trigonal Mg3S4 (P-3m1, trigonal) by ML-DD-RSH-CAM with spin-orbit coupling => estimated bandgap energy 3.53 eV
rhombohedral Rb3Li3MgBr8 (R-3m, rhombohedral) by ML-HSE06 => estimated bandgap energy 5.40 eV
monoclinic Cu2ZrTeSe2 (C2/m, monoclinic) by ML-HSE06 => estimated bandgap energy 0.67 eV
monoclinic YScSe3 (C2/m, monoclinic) by ML-HSE06 => estimated bandgap energy 1.46 eV
cubic Hf3Re3N (Fd-3m, cubic) by ML-HSE06 => estimated bandgap energy 0.00 eV
monoclinic Al2ZnRh3Au2 (Cm, monoclinic) by ML-HSE06 => estimated bandgap energy 0.00 eV
Ag3SiF8 (C222) by ML-HSE06 => estimated bandgap energy 0.06 eV
monoclinic LiGeSe2 (C2/m, monoclinic) by ML-HSE06+D3 => estimated bandgap energy 1.57 eV